CaMg2N2 (P-3m1), Ag on Mg's site, in the growth that favours it most / ML-r2SCAN with HSE06 band edges (remark: further charges may be stable) / formation energy (EF = Eg/2): 2.0 eV
ordered Ga0.8In0.2P (I-4m2, tetragonal) / ML-G0W0 with spin-orbit coupling / estimated band gap: 2.2 eV
GeO2-Bi2O3-CaO glass (molar ratio 77.9:16.3:5.8) / ML-r2SCAN with HSE06's shift (remark: a learned potential made the glass; this method failed a lab check) / estimated optical band gap (Tauc): 4.3 eV
amorphous Mg59Bi35Ta6 oxide / ML-r2SCAN+rVV10 (remark: a learned potential made the glass) / Young's modulus: 80 GPa
RbYBr4 (P2/m) / ML-HSE06 / estimated band gap: 4.8 eV
K3BaAmP3O12 (P-1), (011) surface / ML-r2SCAN+rVV10 / ionization potential: 4.2 eV
ZnNa2GeO4 (Pc, monoclinic), T = 300 K / ML-r²SCAN / lattice thermal conductivity without isotope scattering: 7 W/mK
Na2HgGeSe4 (I-42m) / ML-HSEsol / estimated band gap: 1.7 eV
Y5CTe4 (I4, tetragonal) / ML-r²SCAN / resistivity ρ at 300 K: 57 μΩ·cm
Te46As36Ge18 glass / ML-r2SCAN with HSE06's shift (remark: a learned potential made the glass; this method failed a lab check) / estimated optical band gap (Tauc): 0.7 eV
Cu2GaSrTe2S2 (Cmmm, orthorhombic) / ML-HSE06 / estimated band gap: 0.0 eV
Cu(001) on ZnAl2O4(001) (spinel structure) / ML-r2SCAN+rVV10 (remark: this method failed a lab check) / work of separation (WoS): 1.0 J m-2
V(110) on fluorite-type SrF2(110) / ML-r2SCAN+rVV10 (remark: this method failed a lab check) / work of separation (WoS): 0.7 J m-2
monolayer phosphorene/Ti3C2Cl2 interface / ML-r2SCAN+rVV10 with HSE06 band edges (remark: this method failed a lab check) / φBn: 0.7 eV
Fe(110) on rock salt-type TiC(110) / ML-r2SCAN+rVV10 (remark: this method failed a lab check) / work of separation (WoS): 4.9 J m-2
amorphous In0.6Si0.4O1.7 on InP / ML-r2SCAN with hybrid band edges (remark: a learned potential made the glass; this method failed a lab check) / conduction band discontinuity (In0.6Si0.4O1.7 relative to InP): 0.6 eV